# ML estimates for known or invented materials (not first-principles results)

We ran ML-DFT-r2SCAN on CrPd (P4/mmm, #123) and found that its electrical resistivity at 300 K is 16.1 μΩ cm.
We ran ML-DFT-r2SCAN on Cu2HgSiTe3Se (Cm) and found that its high-frequency dielectric constant ε∞ (r2SCAN) is 13.2.